# Output of a DFT surrogate for known or invented materials

crystal & symmetry & case & functional & remark & result \\
\hline
trigonal Sc₂Rh₃In & P3̄m1 & (112̄0) surface & ML-r2SCAN meta-GGA & - & WF 4.12 eV \\
tetragonal Y₂Co₃Si₅ & P4₁2₁2 & (110) surface & ML-RPBE & - & RPBE ΔE_ads(*C) 2.04 eV \\
orthorhombic LiCrBiSbS₅ & Pnma & at 300 K & ML-r2SCAN+rVV10 & - & phonon thermal conductivity of the isotopically pure crystal 2.19 W m⁻¹ K⁻¹ \\
Ag (111) on top of ZnTe (100) & - & - & ML-r2SCAN+rVV10 with HSE06 band edges & this method failed a lab check & barrier height Φ_Bn 1.35 eV \\
Au in Al at 800 K & - & - & ML-r2SCAN meta-GGA & - & Gibbs free energy of grain boundary segregation -0.43 eV \\
monoclinic uranyl oxide (UO₃) & P2/c & - & ML-r2SCAN meta-GGA & - & high-frequency dielectric constant 5.33 \\
monoclinic rubidium tantalate (RbTaO₃) & C2/m & W_Ta & ML-r2SCAN with HSE06 band edges & further charges may be stable & donor level (+/0) above E_v 3.77 eV \\
GeSe3S & P31 & (0001) surface & ML-r2SCAN+rVV10 & - & ionisation energy 5.71 eV \\